Estimated by a model fitted to DFT

Crystal & Symmetry & System & Method & Result \\
\hline
o-HfO2 & Pca21 & Nb substituting for Hf beside Ca on the Hf site & estimated HSE06 & neutral binding energy 2.9 eV \\
3C-SiC & - & Pd_Si substitutional defect with one O atom in place of a host C atom as its nearest neighbour & surrogate HSE06 & binding energy in the neutral charge state 4.52 eV \\